Output of a DFT surrogate for possibly hypothetical materials (not simulated directly)

[ML-DFT (r2SCAN)] C8H8BaF6N4Bi (P-1): r2SCAN band gap without spin-orbit coupling = 3.21 eV
[ML-DFT (r2SCAN)] Rb3LiMgCl6 (R-3c): r2SCAN band gap without spin-orbit coupling = 6.05 eV